Neural-network predictions (not simulated directly):

ML-r²SCAN run on Ba₁₆CuHf₃O₂₄(011) slab in P1̄ finished: surface energy σ = 0.7 J m-2
ML-r²SCAN run on SrFePdP(100) slab in P4/nmm finished: surface energy σ = 1.0 J m-2
ML-r2SCAN+rVV10 run on Mn₃VTe₈(0001) slab in R3̄m finished: surface energy σ = 0.2 J m-2
ML-r²SCAN run on GaCu2Al5O8(OH)2 in P2/m, (001) surface finished: surface energy σ = 0.5 J m-2